According to ML-DFT-r2SCAN, B2 Ca1 O4 (P21) has a mean electron effective mass of 1.31 m_e.
According to ML-r²SCAN+rVV10, As1 Au1 Cs1 K1 (P21/m) has a mean electron effective mass of 0.35 m_e.
According to ML-HSE06 with spin-orbit coupling where it matters, over all directions, Lu1 O6 Sc3 (R-3m) has a mean electron effective mass of 1.21 m_e.
According to ML-DFT-r2SCAN, C13H16O5 (C2) has a mean electron effective mass of 7.6 m_e.